Output of a DFT surrogate.

crystal; symmetry; functional; result
Pb3Sr7N2; Pmna, orthorhombic; ML-DFT (r2SCAN); plasma frequency 1.5 eV
Zn2CuLa6; P-62m, hexagonal; ML-DFT (r2SCAN); plasma frequency 2.4 eV
Mg2AlB5; R-3m; ML-DFT (r2SCAN); plasma frequency 5.8 eV
Zr4HfMgN6; Cmmm, orthorhombic; ML-DFT (r2SCAN); plasma energy in r2SCAN 6.0 eV
Cd2Hf2SbP3; Imm2, orthorhombic; ML-r2SCAN+rVV10; plasma frequency 2.4 eV
Rh5Ca6; Immm, orthorhombic; ML-DFT (r2SCAN); plasma frequency 3.5 eV
Ba2Cu3NiGe4; P-4m2; ML-DFT (r2SCAN); plasma frequency 4.5 eV
ZnRuMnNb; F-43m, cubic; ML-DFT (r2SCAN); plasma frequency 3.5 eV
V4Nb3W4; C2/m, monoclinic; ML-DFT (r2SCAN); plasma frequency 4.7 eV
Al3NiHf; Pnma, orthorhombic; ML-DFT (r2SCAN); plasma frequency 3.3 eV
PdLa6S2; P-62m, hexagonal; ML-r2SCAN+rVV10; plasma frequency 2.1 eV
OPdZn2Ga; Cmmm, orthorhombic; ML-DFT (r2SCAN); plasma frequency 5.0 eV
Mo3Sn15O7; Cmmm, orthorhombic; ML-DFT (r2SCAN); plasma frequency 2.0 eV
Hf2GaZn; C2/m; ML-r2SCAN, from the Fermi surface; mean plasma frequency 3.9 eV
PtY5S4; I4/mmm, tetragonal; ML-DFT (r2SCAN); plasma frequency 3.8 eV
Pd8AsBi2; C2/m, monoclinic; ML-DFT (r2SCAN); plasma frequency 3.9 eV